Surrogate-model predictions

estimated HSE gives the H_{i}-Ta_{Al} associate in α-Al2O3 [R-3c, no. 167] an Eb (isolated defects minus complex) for (Ta_{Al}–H_{i})^{×} from Ta_{Al}^{•} + H_{i}′ of 2.27 eV. ML-HSE predicts that the La_{Hf}-C_{Si} associate in hafnon (HfSiO4) has an Eb (isolated defects minus complex) for (C_{Si}–La_{Hf})^{×} from C_{Si}^{•} + La_{Hf}′ of 1.06 eV. ML-estimated HSE gives the Mg_{Hf}-Lu_{Hf} associate in monoclinic HfO2 an Eb (isolated defects minus complex) for (Lu_{Hf}–Mg_{Hf})^{••} from Lu_{Hf}^{•} + Mg_{Hf}^{•} of 0.7 eV. ML-HSE predicts that the P_{Si}-Ba_{C} associate in 4H-SiC has an Eb (isolated defects minus complex) for Fermi level at the conduction band minimum of 2.08 eV. ML-predicted HSE predicts that the O_{N}-Fe_{Al} associate in AlN has an Eb (isolated defects minus complex) for Fermi level in the middle of the gap of 0.6 eV. estimated HSE gives the C_{P}-As_{In} associate in InP an Eb (isolated defects minus complex) for (As_{In}–C_{P})^{×} from As_{In}^{•} + C_{P}′ of 0.58 eV. ML-HSE predicts that the O_{i}-Te_{Ge} associate in Ge has an Eb (isolated defects minus complex) for Fermi level at the valence band maximum of 0.11 eV. ML-predicted HSE predicts that the N_{i}-C_{N} associate in GaN has an Eb (isolated defects minus complex) for (C_{N}–N_{i})^{•••} from C_{N}^{•} + N_{i}^{••} of 3.26 eV. ML-predicted HSE gives the Be_{i}-Au_{Si} associate in Si an Eb (isolated defects minus complex) for Fermi level at the valence band maximum of 0.54 eV. estimated HSE gives the N_{B}-Cd_{B} associate in hexagonal BN an Eb (isolated defects minus complex) for neutral pair from neutral constituents of 2.47 eV. estimated HSE predicts that the V_{Si}-Ba_{Si} associate in sinoite (Si2N2O) has an Eb (isolated defects minus complex) for (Ba_{Si}–V_{Si})^{×} from Ba_{Si}^{×} + V_{Si}^{×} of 4.04 eV. surrogate HSE predicts that La on Ge's site next to O on Si's site in zinc-blende SiGe [F-43m] (an ordered alloy) has an Eb (isolated defects minus complex) for (La_{Ge}–O_{Si})′ from La_{Ge}′ + O_{Si}^{×} of 1.97 eV. surrogate HSE predicts that the Li_{i}-Co_{i} associate in beta-Ga2O3 has an Eb (isolated defects minus complex) for Fermi level in the middle of the gap of -0.68 eV. ML-estimated HSE predicts that the Sr_{Zr}-Sb_{Zr} associate in monoclinic ZrO2 [P2_1/c, no. 14] has an Eb (isolated defects minus complex) for (Sb_{Zr}–Sr_{Zr})′′′ from Sb_{Zr}′ + Sr_{Zr}′′ of -0.16 eV. ML-estimated HSE gives a vacancy of O next to interstitial Na in alpha-quartz SiO2 [P3221] an Eb (isolated defects minus complex) for (V_{O}–Na_{i})^{•••} from V_{O}^{••} + Na_{i}^{•} of -1.63 eV. estimated HSE predicts that the S_{O}-S_{O} associate in InGaZnO4 [P2/m, no. 10] (chemically ordered alloy) has an Eb (isolated defects minus complex) for neutral pair from neutral constituents of 0.13 eV. estimated HSE predicts that the Si_{Sn}-Ca_{Sn} associate in rutile SnO2 has an Eb (isolated defects minus complex) for neutral pair from neutral constituents of 1.09 eV. ML-HSE predicts that the Co_{i}-Y_{Sn} associate in alpha-SnO has an Eb (isolated defects minus complex) for Fermi level at the valence band maximum of -0.44 eV. ML-estimated HSE predicts that the C_{O}-Al_{Ge} associate in argutite (GeO2) has an Eb (isolated defects minus complex) for Fermi level at the conduction band minimum of -1.4 eV. ML-HSE predicts that the Li_{i}-Cl_{P} associate in GaP has an Eb (isolated defects minus complex) for (Cl_{P}–Li_{i})′ from Cl_{P}^{×} + Li_{i}^{•} + 2 e⁻ of 0.35 eV. estimated HSE gives the Si_{Sb}-Fe_{Ga} associate in GaSb an Eb (isolated defects minus complex) for (Fe_{Ga}–Si_{Sb})^{×} from Fe_{Ga}′ + Si_{Sb}′ + 2 h⁺ of -0.04 eV. ML-estimated HSE gives the H_{i}-Sc_{In} associate in bixbyite In2O3 [Ia-3, no. 206] an Eb (isolated defects minus complex) for neutral pair from neutral constituents of 0.17 eV.